Formula & Symmetry & System & Functional & Remark & Result \\
\hline
gallium(II) telluride & R$\bar{3}$m, no. 166 & (0001)-oriented surface & an ML model of the study of adsorption in HSE06 (starting from r²SCAN's structures) & - & HSE06-calculated sulfur adsorption energy ΔE_S 1.53 eV \\
Al1 Cu6 Ge1 S6 Tl1 & P2$_{1}$/m, no. 11 & - & ML-DFT (r2SCAN) & - & electronic contribution to the dielectric constant from r2SCAN 8.6 \\
solid solution of ruthenium in molybdenum at a temperature of 750 K & - & - & ML-DFT (r2SCAN) & - & GB segregation free energy -0.93 eV \\
langasite-type La$_{3}$Ga$_{5}$HfO$_{14}$ & - & - & ML-DFT (r2SCAN) & - & electron effective mass 0.45 m₀ \\
Ge1 K4 Sb2 Te1 & I$\bar{4}$2m, no. 121 & (001)-oriented surface, from the bulk band edges & ML-hybrid DFT (HSE06) & - & VBM depth below vacuum 3.26 eV \\
O1 Sn3 Zr1 & R3, no. 146 & - & ML-DFT (r2SCAN) & - & bulk modulus K 59 GPa \\
spinel magnesium scandium sulfide (110) on a monoclinic ditellurium pentoxide (001) substrate & - & - & ML-r²SCAN+rVV10 & this method failed a lab check & work per unit area to separate the interface into two free surfaces 1.00 J m⁻² \\
Ca1 Sb4 Te1 Y4 & I4/mmm, no. 139 & - & ML-DFT (r2SCAN) & without LO-TO splitting & highest optical phonon frequency at Γ 193 1/cm \\
SiO$_{2}$/HfO$_{2}$ (amorphous, oxide dipole layer with Ca/Yb = 75/25) & - & - & ML-DFT (r2SCAN) & a learned potential made the glass; this method failed a lab check; the HfO2 is largely crystalline & threshold voltage shift -0.741 V \\
Rh2 S6 Si1 Zn1 & Cm, no. 8 & (51$\bar{1}$)-oriented surface & ML-r²SCAN+rVV10 & - & VBM depth below vacuum 5.70 eV \\
Ba2NbN3 & Cmce & - & ML-hybrid DFT (HSE06) & - & predicted band-gap energy 2.84 eV \\
non-crystalline HfAlO$_{x}$N$_{y}$ (Hf:Al = 50:50, O:N = 48:52) & - & - & ML-DFT (r2SCAN) & a learned potential made the glass & low-frequency dielectric constant 17.2 \\
InN & F-43m & Sn on In's site & ML-hybrid DFT (HSE06) & further charges may be stable & trap level E$_{t}$ − E$_{v}$ (+1/0) 0.47 eV \\
Mg4 Sb2 Te1 & I$\bar{4}$2d, no. 122 & V$_{Mg}$, optimal growth conditions for forming the defect & ML-r²SCAN with HSE06 band edges & further charges may be stable & E$_{form}$ (E$_{F}$ at midgap) 0.98 eV \\
As4 Ca9 P3 Sb3 & P3m1, no. 156 & - & ML-r²SCAN+rVV10 & - & elastic shear modulus 28.5 GPa \\
fcc nickel & - & Rh at infinite dilution & ML-DFT (r2SCAN) & - & impurity solution energy relative to its pure element 0.18 eV \\
GaSn8 & I4/mmm & - & ML-DFT (r2SCAN) & - & predicted band-gap energy 0.00 eV \\
Nb(110) on Zr-ended SrZrO3(010) (orthorhombic perovskite structure) & - & - & ML-r²SCAN+rVV10 with HSE06 band edges & - & n-SBH 1.31 eV \\
Ba2AuSbO6 & C2/m & Ba migration by the vacancy mechanism, charge: 2, path: the easiest & ML-HSE06 on a learned potential's paths & - & diffusion energy barrier 1.82 eV \\
ScMoO4 & C2/m & - & ML-hybrid DFT (HSE06) & - & predicted band-gap energy 1.81 eV \\
Fm-3m MgO(100) on Cmcm Ta3N5(001) & - & - & ML-r²SCAN+rVV10 with HSE06 band edges & - & valence band discontinuity ΔE$_{v}$ (positive if higher in MgO) -2.00 eV \\
1L-GaSe/PtTe interface & - & - & ML-r²SCAN+rVV10 & - & work of separation without relaxation 0.28 J m⁻² \\
non-crystalline Ge$_{0.38}$Te$_{0.1}$Se$_{0.52}$ & - & - & ML-r²SCAN+rVV10 & a learned potential made the glass & Young's modulus 20.7 GPa \\
Fe3AlN & I4/mcm & - & ML-DFT (r2SCAN) & - & elastic shear modulus 84 GPa \\
U2Al2Zn & P4/mbm & - & ML-DFT (r2SCAN) & - & predicted band-gap energy 0.00 eV \\
Mg3NiO4 & Cmmm & - & ML-r²SCAN+U & - & electron effective mass 5.9 m₀ \\
non-crystalline Ga$_{0.19}$Ge$_{0.27}$S$_{0.54}$ & - & - & an ML model of a learned potential & - & density (d) 3.46 g/cc \\
Bi2 Mg1 O8 V2 & C2, no. 5 & - & ML-r²SCAN+U & - & m$_{h}$* 5.7 m₀ \\
Ac3Cd3B2SbO13 & Cmc21 & (100) surface & ML-DFT (r2SCAN) & - & γ$_{surf}$ 0.91 J m⁻² \\
AgTl & Pmma & - & ML-DFT-PBEsol & - & E$_{f}$ 0.05 eV per atom \\
Ag1 Ba1 Te3 Y1 & Cmcm, no. 63 & La$_{Ba}$ & ML-r²SCAN+rVV10 with HSE06 band edges & further charges may be stable & trap level E$_{t}$ − E$_{v}$ (+1/0) 1.31 eV \\
non-crystalline Y$_{0.58}$Hf$_{0.23}$Ti$_{0.19}$O$_{1.71}$ & - & - & ML-r²SCAN+rVV10 & a learned potential made the glass & mass per unit volume 6.03 g/cc \\